Estimates, from a fitted model

# ML-estimated volume per atom [Å³]; ML-estimated Young modulus [GPa]; ML-estimated Debye temperature [K]; ML-estimated modulus of compression [GPa]; ML-estimated formation energy [eV/atom]
La5Fe2CuS5O7: 16.89 112 334 100 -2.6
CuGa3Ba: 21.4 86 281 58 -0.41
Cu2B12S8Ba12O17: 18.16 71 299 56 -2.5
CoH4Br4C2O2: 17.57 16.1 178 11 -0.62
tetragonal BaH5ClO3 [P4/nmm, tetragonal]: 11.81 37.9 304 29 -1.6
Ca3(SnAs2)2: 25.7 75 270 50 -0.9
Rb3BaAs4BiO14: 17.29 56 279 43 -1.9
RuZn4Na: 16.89 98 295 77 -0.12
As6HS6I6Cl: 28.9 19.8 145 13 -0.16
GdDyPd [P-62m]: 25.1 55 172 65 -0.67
IrTlGd2O6: 13.60 133 310 150 -2.4
Sr5Si10Rh14: 16.54 211 426 150 -0.9
Sr3F3BiO3: 16.86 91 311 72 -3.1
GeY2In12: 24.7 45.4 170 54 -0.30
Mn2B5SiH5O14: 9.14 111 587 80 -2.2
MoAlO5: 14.87 72 408 36 -2.4
SrEu2Te2Se2O14: 14.67 83 310 68 -2.0
Mn6NaCl5: 20.6 41.3 246 33 -1.1
Mg4LiAs3O12: 11.15 144 578 100 -2.3
W2MnYbO8: 12.17 143 357 130 -2.6
orthorhombic AgPt2 [Pnma, orthorhombic]: 15.49 172 252 210 0.01